Calculated results with some random noise added

wurtzite AlN, complex of one N atom in an interstitial position and a single S atom replacing N at nearest-neighbour separation / approximate HSE06 (remark: S_N–N_i(+4) has rearranged away from the named sites; S_N–N_i(+4) may not be converged) / complex binding energy with E_F at the valence band's top: -0.84 eV